Estimates, from a fitted model

For each compound: ML-estimated band gap [eV]; ML-estimated volume per atom [Å³]; ML-estimated Hill shear modulus [GPa]
Zn0.15Be0.85H2: 5.6 8.4 22.0
Sn0.9Cd0.1O2: 3.8 11.9 88
Cr1.98CdNi0.02O4: 2.6 11.3 59
Sm2.7Pr0.3InS6: 1.9 22 35.0
Se0.03Te0.97O2: 3.5 14.8 20.6
Cs0.95Rb0.05C2N3: 5.2 19.6 6.9
MgSe0.9Te0.1: 3.8 25 22.9
Be4V2(Te2O7)3: 2.9 13.1 32.8
LiMg2BBr2O3: 6.8 18.1 18.2
YGa3B4O3.6S8.4: 3.7 19.0 19.4
AlBi3O6: 3.0 14.6 39.9
Tl4PbTe2.7Sn0.3: 0.24 32 14.8
Yb1.4Tm0.6Be2SiO7: 4.3 10.5 86
Eu2As1.5Bi0.5Se5: 1.1 27 18.9
Cs12Eu2Cd3Cl24: 3.1 35 7.6
Ba2AgCu3S5: 0.9 21 24.3